# Learned estimates of DFT results for possibly hypothetical materials (not simulated directly)

a-Ge18As8Te38Se8S28 (at.%) / ML-HSE06 (remark: a learned potential made the glass) / estimated energy gap excluding band tails 1.78 eV
K2YSbTe4 [P2/m] / ML-r2SCAN / ε_∞ (r2SCAN) 8.5
MoAlMn4 [Pmc21] / ML-r2SCAN / bulk elastic modulus 97 GPa
a-Si0.75Al0.25O0.75N0.75 / ML-r2SCAN with HSE06's shift (remark: a learned potential made the glass; this method failed a lab check) / estimated Tauc gap 5.20 eV
SnYSi [P4/nmm] / ML-r2SCAN / estimated band gap E_g 0.00 eV
P212121 Ag2SiO3(001) on P21/c Ba3As14(001) / ML-r2SCAN+rVV10 (remark: this method failed a lab check) / ideal work of separation 1.20 J m⁻²
MgCa4Te5 [Immm] / ML-r2SCAN (remark: without LO-TO splitting) / highest phonon wavenumber at q = 0 (without LO–TO splitting) 220 cm⁻¹
HoLaSiO4Te [Pbcm] / ML-r2SCAN / electron effective mass m* 3.6 m_e
SnCdCu2TeS3 [Cm], In on the Cd site (In_Cd) / ML-HSE06 (remark: further charges may be stable) / ε(+/0) − E_v 0.86 eV
Mo4AlSe8 [F-43m], Al/Mo site exchange, charge: 0 / ML-r2SCAN / formation energy of a close antisite pair 2.87 eV
potassium niobate/barium stannate, coherently strained to (001)-oriented La0.5Bi0.5ScO3 / an ML model of a dielectric-dependent hybrid + SOC (remark: this method failed a lab check) / valence band discontinuity ΔE_v (positive if higher in KNbO3) 0.65 eV
amorphous In20Ge20As10Te50 / ML-r2SCAN+rVV10 (remark: a learned potential made the glass) / material density 5.60 g/cm^3